Estimates, from a fitted model

# ML-estimated volume per atom [Å³]; ML-estimated formation enthalpy [eV/atom]; ML-estimated Debye temperature [K]
AlMo$_2$Cl$_7$ | 27 -1.3 163
Se$_2$Tl$_5$Rh$_3$ | 22 -0.28 156
Ba$_4$LaB$_3$O$_{12}$ | 15.1 -3.1 328
C$_5$H$_2$Se$_7$Sn | 22 0.29 147
NiLu$_7$Br$_{12}$ | 29 -1.7 162
Hf$_5$AlPd$_4$ | 18.2 -0.71 214
K$_5$RbCrGeO$_8$ | 18.0 -2.0 276
La$_3$PbI$_{2.9}$O$_{0.1}$ | 38 -1.5 142
MnBeF$_4$ | 11.6 -3.3 462
Li4Tl2Cd2Se9Ge2 | 25 -0.76 190
CdHg$_6$Y$_4$Cl$_6$ | 25 -1.3 177
ZrFe$_3$GeS$_6$ | 18.0 -0.8 332
NaLuTa$_2$O$_7$ | 12.5 -3.2 406
Sc$_2$SnGe$_2$ | 19.8 -0.72 318
Sr$_8$F$_3$O$_{10}$ | 15.6 -2.8 383
ordered Ni$_2$Cl$_{0.5}$I$_{0.5}$O$_3$ | 13.3 -1.0 348
KONa | 17.1 -1.4 369
Tb2SnTe5 | 30 -1.1 195
MgRe | 16.9 0.06 301
BaNiGaF$_7$ | 13.0 -3.1 353
Ba3ScB3S9 (space group P63cm) | 23 -1.6 261
Na$_2$AlAgSbP | 24 -0.46 236
NaMnGe$_3$N$_3$O (space group P2$_1$/c) | 14.8 -0.61 397
GaBi$_4$F$_4$ (space group P6$_3$) | 22 -1.5 164
K$_4$Ce$_2$Ag$_6$PbO$_{10}$ | 17.4 -1.6 246
Dy2Ta3Si4 | 17.6 -0.77 373
CaFeB4 | 9.7 -0.46 830
Sr$_{11}$Zn$_6$Sb$_{12}$ | 31 -0.9 230
Y$_{2.75}$Gd$_{0.25}$Fe$_5$O$_{12}$ | 11.9 -2.6 550
Ca$_2$Al$_2$GeH$_2$O$_8$ (space group I$\bar{4}$) | 11.5 -2.7 518
Ba$_2$CrCoO$_6$ | 13.4 -2.4 350
NiSTe | 18.8 -0.31 260